Estimates for ideal, clean interfaces

[ML-predicted r²SCAN+rVV10] Pnnm Zr2Se(010) on P6/mmm NdGa2(0001): work of interfacial separation = 2.4 J m⁻²
[ML-predicted r²SCAN+rVV10] NbC(100) [Fm3̄m]/W(100) [Pm3̄n] junction: work of interfacial separation = 4.2 J m⁻²